Surrogate-model predictions

Crystal; System; Method; Remark; E(-1/-2) − E_VBM [eV]
cubic Y2O3; Ni on the Y site beside a Cl atom occupying an O site; surrogate HSE06; shallow levels aren't counted; 4.83